Q: What does ML-r²SCAN give for MgTaCoTi (F4̄3m)?
A: The free-carrier plasma frequency is 2.40 eV.

Task: estimate the ML-r²SCAN+rVV10 result for CaIrGe (P4/nmm).
Answer: free-carrier plasma frequency 3.60 eV

Q: What does ML-r²SCAN give for Sc₂Co₃Al (R3̄m)?
A: The free-carrier plasma frequency is 3.43 eV.

Task: estimate the ML-r²SCAN result for ScHf₂Al₃ (Imma).
Answer: free-carrier plasma frequency 3.85 eV